Read every value below as a machine-learned estimate of what the stated method would give, not as a calculation or measurement. Some random noise has been added.

ML-estimated r2SCAN segregation energy (best interface site versus semiconductor bulk, negative values favour pile-up) for Se occupying one Ge site at the interface of Ni3Ge on Ge (110) (remark: an idealized interface): -2.30 eV.
In the case of the C_Si substitutional defect at the interface of Si (001) with an overlayer of PdGe (remark: an idealized interface), the interface segregation energy from ML-estimated r2SCAN is -0.27 eV.
System: the Ga-on-Ge substitution sitting between the NiGe (MnP type) film and the Ge (001) surface (remark: an idealized interface); functional: ML-estimated r2SCAN; interface segregation energy: -0.64 eV.
ML-estimated r2SCAN predicts the solute segregation energy (energy with the dopant at its preferred interface site less that with it in the semiconductor) for a single Ru interstitial at the buried interface of a-Hf2La2O7-covered Si (001) (remark: an idealized interface; a learned potential made the glass) to be -0.1 eV.
If you need the segregation energy (energy change on moving the dopant from inside the semiconductor to its most stable interface site) for interstitial Nb at the boundary between Si (110) and a film of TaGe2 (remark: an idealized interface), ML-estimated r2SCAN gives about -2.6 eV.
Result for one S atom in place of a host Si atom located at the Si (111)/ZrMo2 boundary (remark: an idealized interface), ML-estimated r2SCAN level, best-site segregation energy (interface minus semiconductor interior): -2.39 eV.
We report the ML-estimated r2SCAN best-site segregation energy for C at an interstitial site at the interface of SiGe (110) with an overlayer of Pt3Si (remark: an idealized interface) as -1.52 eV.
For the segregation energy (dopant energy at the best interface site minus that inside the semiconductor) for Te on the Si sublattice placed at the Sc2Pt-on-Si (111) interface (remark: an idealized interface), the ML-estimated r2SCAN value is about -1.5 eV.
Applied to the Zn_Ge substitutional defect at the plane of contact between NiSi and Ge (110) (remark: an idealized interface), ML-estimated r2SCAN gives the bulk-to-interface transfer energy (dopant energy at the best interface site minus that in the semiconductor) as -0.7 eV.
Density functional theory with ML-estimated r2SCAN puts the bulk-to-interface transfer energy (dopant energy at the best interface site minus that in the semiconductor) for one Zn atom in place of a host Si atom placed at the Ca5Ge3 (relaxed from COD 1525750)-on-Si (110) interface (remark: an idealized interface) at -2.2 eV.
Note on the W interstitial located at the Ge (001)/Pt3Sn boundary (remark: an idealized interface): interface segregation energy with ML-estimated r2SCAN is about -3.4 eV.
In the case of Co at an interstitial site placed at the Yb-on-Ge (110) interface (remark: an idealized interface), the minimum segregation energy (interface minus semiconductor interior, at the most favourable site) from ML-estimated r2SCAN is about -1.3 eV.
The ML-estimated r2SCAN number for the dopant segregation energy (positive if the dopant prefers the semiconductor interior to every interface site) of the Ru interstitial at the boundary between Ge (001) and a film of CoSi (FeSi type) (remark: an idealized interface) is about -3.0 eV.
For interstitial W at the Hf5Si3/Ge (111) interface (remark: an idealized interface), we find the ML-estimated r2SCAN segregation energy (dopant energy at the best interface site minus that inside the semiconductor) to be -4.63 eV.
In this work, the bulk-to-interface transfer energy (dopant energy at the best interface site minus that in the semiconductor) for one vanadium atom in an interstitial position at the interface of HfSi2 (C49) on Ge (001) (remark: an idealized interface) at the ML-estimated r2SCAN level is -2.9 eV.
With ML-estimated r2SCAN, the dopant segregation energy (positive if the dopant prefers the semiconductor interior to every interface site) for Zn occupying one Si site at the interface of SiGe3 (001) with an overlayer of a-SiO2 (remark: an idealized interface; a learned potential made the glass) is about 0.0 eV.
Question: For an extra Sc atom between lattice sites at the interface between Nb and Si (110) (remark: an idealized interface), what is the segregation energy (negative when the best interface site is more stable than a site inside the semiconductor) in ML-estimated r2SCAN? Answer: -2.5 eV.
